Calculated results with some random noise added

alpha-Al2O3, calcium atom occupying an aluminum lattice site paired with an oxygen vacancy (Ca_{Al}–V_{O}); approximate HSE06; complex binding energy (positive = bound) for neutral defects: 4.51 eV
GaN, iron atom occupying a gallium lattice site paired with a gallium vacancy (Fe_{Ga}–V_{Ga}); approximate HSE06; complex binding energy (positive = bound) for (Fe_{Ga}–V_{Ga})^3- from Fe_{Ga}^0 + V_{Ga}^3-: 0.49 eV